Estimated by a model fitted to DFT

## α-quartz SiO2, F interstitial next to Sc on the Si sublattice
ML-estimated HSE06 results
remark: shallow levels aren't counted
-1/-2 charge-state transition energy above the VBM: 3.43 eV

## SiC in P63mc, vacancy-mediated K_Si (V_Si partner) in the -3 charge state, 4H
estimated r2SCAN results
migration barrier: 3.81 eV